Values estimated by a neural network for possibly hypothetical materials (not calculations):

We ran an ML model of a dielectric-dependent hybrid + spin-orbit coupling on the junction between β-(Al$_{x}$Ga$_{1-x}$)$_{2}$O$_{3}$ (x = 0.375) and β-AlIn$_{x}$Ga$_{1-x}$O$_{3}$ (x = 0.5) on a (010) β-Al$_{1.25}$In$_{0.25}$Ga$_{0.5}$O$_{3}$ substrate (remark: this method failed a lab check) and found that its hole barrier from β-Al$_{0.75}$Ga$_{1.25}$O$_{3}$ into β-AlIn$_{0.5}$Ga$_{0.5}$O$_{3}$ is 0.03 eV.
We ran ML-r2SCAN+rVV10 with HSE06 band edges on P-6m2 MoC(10-10) on Pmc21 AlGaN2(010) [wurtzite (10-10)] (remark: this method failed a lab check) and found that its n-type barrier height is 1.60 eV.